Output of a DFT surrogate for possibly hypothetical materials.

TaO$_{5}$P (Cc, #9), point defect $\mathrm{Mn_{Ta}}$ by ML-r2SCAN with HSE06 band edges (remark: further charges may be stable) → (0/+) charge transition level above the VBM 0.7 eV
SiC (P63mc), P on Si's site by ML-HSE (remark: further charges may be stable) → (0/+) charge transition level above the VBM 3.0 eV
NbMnP$_{2}$O$_{6}$ (P$\bar{6}$c2, #188), point defect $\mathrm{V_{O}}$ by ML-r2SCAN with HSE06 band edges (remark: further charges may be stable) → (0/+) charge transition level above the VBM 0.4 eV
K$_{2}$O$_{2}$ (potassium oxide) (P6$_{3}$/mmc, #194), point defect $\mathrm{F_{O}}$ by ML-HSE (remark: further charges may be stable) → (0/+) charge transition level above the VBM 0.7 eV
Nb2Te2O9 (P21/c), Nb on Te's site by ML-HSE (remark: further charges may be stable) → (0/+) charge transition level above the VBM 3.2 eV
Ba$_{3}$SiO (Pnma, #62), point defect $\mathrm{Zn_{Si}}$ by ML-r2SCAN+rVV10 with HSE06 band edges (remark: further charges may be stable) → (0/+) charge transition level above the VBM 0.2 eV
fischesserite AuAg$_{3}$Se$_{2}$, point defect $\mathrm{Sr_{Ag}}$ by ML-DD-RSH-CAM (remark: further charges may be stable) → (0/+) charge transition level above the VBM 0.9 eV
RaSe$_{2}$S (P$\bar{4}$2$_{1}$m, #113), point defect $\mathrm{F_{S}}$ by ML-HSE (remark: further charges may be stable) → (0/+) charge transition level above the VBM 0.5 eV
Bi$_{2}$MnScO$_{6}$ (bismuth manganese scandium oxide) (P$\bar{1}$, #2), point defect $\mathrm{Mn_{Sc}}$ by ML-r2SCAN with HSE06 band edges (remark: further charges may be stable) → (0/+) charge transition level above the VBM 1.3 eV
SrOHBr (Pnma, #62), point defect $\mathrm{Br_{i}}$ by ML-r2SCAN with HSE06 band edges (remark: further charges may be stable) → (0/+) charge transition level above the VBM 2.0 eV
ordered CdTe$_{0.75}$Se$_{0.25}$ (Pmm2, #25), point defect $\mathrm{Te_{i}}$ by ML-HSE (remark: further charges may be stable) → (0/+) charge transition level above the VBM 0.3 eV
ZnS (F-43m), S vacancy by ML-DD-RSH-CAM (remark: further charges may be stable) → (0/+) charge transition level above the VBM 2.3 eV
Na3As3Pt3Se5S7 (P21/c), interstitial Li by ML-DD-RSH-CAM (remark: further charges may be stable) → (0/+) charge transition level above the VBM 2.0 eV
CsMg3PTe2 (P42/mmc), P on Te's site by ML-HSE (remark: further charges may be stable) → (0/+) charge transition level above the VBM 0.2 eV
LaAlN$_{2}$ (lanthanum aluminum nitride) (I$\bar{4}$2d, #122), point defect $\mathrm{La_{i}}$ by ML-r2SCAN with HSE06 band edges (remark: further charges may be stable) → (0/+) charge transition level above the VBM 2.9 eV
C$_{8}$H$_{22}$Al$_{2}$F$_{2}$N$_{2}$O$_{8}$P$_{2}$ (P$\bar{1}$, #2), point defect $\mathrm{V_{F}}$ by ML-DD-RSH-CAM (remark: further charges may be stable) → (0/+) charge transition level above the VBM 6.9 eV
CaC2 (I4/mmm), P on C's site by ML-DD-RSH-CAM (remark: further charges may be stable) → (0/+) charge transition level above the VBM 3.4 eV
Ba2SiO4 (Pnma), interstitial Si by ML-HSE (remark: further charges may be stable) → (0/+) charge transition level above the VBM 4.4 eV
CuLaCaSeS$_{2}$ (Cmcm, #63), point defect $\mathrm{Ca_{S}}$ by ML-DD-RSH-CAM (remark: further charges may be stable) → (0/+) charge transition level above the VBM 2.1 eV
GeSbSe (Pnna, #52), point defect $\mathrm{I_{Se}}$ by ML-r2SCAN+rVV10 with HSE06 band edges (remark: further charges may be stable) → (0/+) charge transition level above the VBM 1.4 eV
NaVO$_{3}$·H$_{2}$O (Pnma, #62), point defect $\mathrm{H_{i}}$ by ML-HSE (remark: further charges may be stable) → (0/+) charge transition level above the VBM 2.8 eV
KNaLiAs (potassium sodium lithium arsenide) (P6$_{3}$mc, #186), point defect $\mathrm{As_{Li}}$ by ML-r2SCAN+rVV10 with HSE06 band edges (remark: further charges may be stable) → (0/+) charge transition level above the VBM 0.5 eV
Cu2GeSnS4 (P1), Sn on Ge's site by ML-HSE (remark: further charges may be stable) → (0/+) charge transition level above the VBM 0.0 eV
GeHf3O8 (P-1), Bi on Ge's site by ML-HSE (remark: further charges may be stable) → (0/+) charge transition level above the VBM 2.3 eV